Output of a DFT surrogate (not first-principles results):

monoclinic ordered Sr0.75Ca0.25Fe5 in C2/m / ML-DFT (r2SCAN) / Young's modulus of elasticity: 101 GPa
hexagonal Cd3S4Sb in P-6m2 / ML-DFT-PBEsol / Young's modulus of elasticity: 41.4 GPa
orthorhombic AlFe3Sb3Zr3 in Imm2 / ML-DFT (r2SCAN) / Young's modulus of elasticity: 182 GPa
tetragonal KOTe in I4/mmm / ML-DFT (r2SCAN) / Young's modulus of elasticity: 33.9 GPa